ML-r2SCAN gives Al4Rh2Se9 in C2/m an isotopically pure average lattice thermal conductivity at 300 K (r2SCAN, BTE) of 7 W/m·K.
ML-r2SCAN predicts that Zn8CdHg7Se16 in F-43m has an isotopically pure average lattice thermal conductivity at 300 K (r2SCAN, BTE) of 0.8 W/m·K.
ML-r2SCAN gives Ca2As2O7 in P21/c (at 300 K) a κL (isotopically pure) of 1.7 W/m·K.
ML-r²SCAN+rVV10 predicts that SrYAlSe4 in P21/m (temperature: 300) has an isotopically pure average lattice thermal conductivity at 300 K (r2SCAN, BTE) of 1.1 W/m·K.